Machine-learning estimates for possibly hypothetical materials:

Calculations on the AgGaSe₂(101) (I-42d)/BaSnO₃(110) (Pm-3m) interface with ML-r2SCAN+rVV10 with HSE06 band edges yield a valence band offset (AgGaSe₂ relative to BaSnO₃) of 2.33 eV.

Calculations on the (001) surface of Nb3ON3 [I-4] with ML-RPBE yield an O adsorption energy (RPBE) of -0.55 eV.

With ML-r2SCAN+rVV10, we obtain for Te-Sb-W-Se glass (19 at.% Sb, 17 at.% W and 7 at.% Se, balance Te) (remark: a learned potential made the glass) a gravimetric density of 6.44 g/cm3.

With ML-r2SCAN+rVV10, we obtain for the neutral O vacancy in Sr₃MoO₆ [R-3] (O-rich) an energy of formation of 5.21 eV.

With ML-DFT-r2SCAN, we obtain for Hf₃Zr₃Co₄Hg₃ [P-1] an E_form of -0.24 eV/atom.

Calculations on NbCoIr₂ [Amm2] with ML-DFT-r2SCAN yield an estimated band-gap energy of 0.00 eV.

Calculations on CoAl(110)/Li₂O(111) with ML-r2SCAN+rVV10 with HSE06 band edges yield an n-type barrier height of 5.33 eV.

With ML-r2SCAN+rVV10 with HSE06 band edges, we obtain for Au replacing Sb in CuSbS₃ [R-3] (remark: further charges may be stable) an E(0/1−) - E_VBM of 0.52 eV.